Estimates, from a fitted model

# ML-estimated hardness [GPa]; ML-estimated formation energy [eV atom⁻¹]; ML-estimated Debye temperature [K]; ML-estimated thermal conductivity [W/(cm K)]; ML-estimated highest optical mode frequency [meV]
PRh: 8.0, -0.71, 415, 0.154, 54.6
Nb0.7Co2.3: 9.2, -0.16, 431, 0.276, 36.1
Ta0.98Ag0.02: 1.55, 0.00, 257, 0.437, 21.9
BaRu2Si2: 6.7, -0.66, 294, 0.169, 53.2
Sm0.99La0.01Ga6 [Pm-3m]: 3.35, -0.35, 281, 0.186, 31.7
Fe0.92Co0.08V2O6: 6.1, -2.2, 425, 0.0370, 115
Al(ScO)2: 7.8, -2.7, 599, 0.142, 69.1
In2FeTe4: 1.70, -0.33, 172, 0.0167, 24.9
Ba5P4O15 [P-3c1]: 4.02, -3.2, 363, 0.0243, 133
Hg2Fe: 1.34, 0.14, 152, 0.126, 22.7
Sn0.85Bi0.035Sb0.12Pd0.05Pt0.95: 5.9, -0.54, 219, 0.167, 25.8
Nb0.96Rh0.04: 1.77, -0.05, 274, 0.335, 29.1
Ti0.73Ta0.27B2: 25.7, -1.0, 971, 0.83, 110
Ca0.96Sc0.04B6: 25.6, -0.44, 834, 0.246, 161
Mn1.72Cu0.43Ir5B2: 8.2, -0.31, 298, 0.118, 65.5
PrCrB4: 23.0, -0.60, 743, 0.107, 108